Estimated by a model fitted to DFT

Formula & Space group & Case & Theory & Result \\
\hline
ZB gallium monoarsenide & - & Fᵢ–Cu_Ga & estimated hybrid DFT (HSE06) & binding energy (positive if they attract) (Cu_Ga(-2) + F_i(-1) → Cu_Ga–F_i(-3)) -0.59 eV \\
wurtzite gallium mononitride & #186 & Liᵢ–Beᵢ & estimated hybrid DFT (HSE06) & binding energy (positive if they attract) (Be_i(+2) + Li_i(+1) → Be_i–Li_i(+3)) -0.76 eV \\
α-SnO & P4/nmm & Ba on Sn's site next to I on O's site & ML-hybrid DFT (HSE06) & binding energy (positive if they attract) (between neutral defects) 0.2 eV \\
2H-tungsten(IV) selenide & - & Hᵢ–Fᵢ & ML-hybrid DFT (HSE06) & binding energy (positive if they attract) (F_i(-1) + H_i(+1) → F_i–H_i(0)) 0.75 eV \\
4H-SiC & P63mc & F on C's site next to interstitial C & surrogate hybrid DFT (HSE06) & binding energy (positive if they attract) (F_C(+1) + C_i(-1) → F_C–C_i(0)) 4.67 eV \\
2H-tungsten(IV) sulfide & - & N_S–Cu_W & ML-hybrid DFT (HSE06) & binding energy (positive if they attract) (Cu_W(-2) + N_S(-1) → Cu_W–N_S(-3)) -0.88 eV \\
Cu2O & Pn-3m & F on O's site next to P on Cu's site & surrogate hybrid DFT (HSE06) & binding energy (positive if they attract) (F_O(-1) + P_Cu(+1) → F_O–P_Cu(0)) 1.22 eV \\
wurtzite aluminium nitride & #186 & Clᵢ–Ga_N & ML-predicted hybrid DFT (HSE06) & binding energy (positive if they attract) (between neutral defects) 1.53 eV \\
theta-aluminum(III) oxide & - & Ta_Al–Ta_Al & ML-predicted hybrid DFT (HSE06) & binding energy (positive if they attract) (Ta_Al(+1) + Ta_Al(+2) → Ta_Al–Ta_Al(+3)) -0.68 eV \\
bixbyite In2O3 & Ia-3 & Ag on In's site next to Sb on In's site & estimated hybrid DFT (HSE06) & binding energy (positive if they attract) (between neutral defects) 4.24 eV \\
zinc-blende indium monophosphide & - & Mnᵢ–Si_In & ML-estimated hybrid DFT (HSE06) & binding energy (positive if they attract) (between neutral defects) 0.15 eV \\
h-boron nitride & #194 & Cᵢ–P_B & ML-hybrid DFT (HSE06) & binding energy (positive if they attract) (P_B(0) + C_i(0) → P_B–C_i(0)) 3.67 eV \\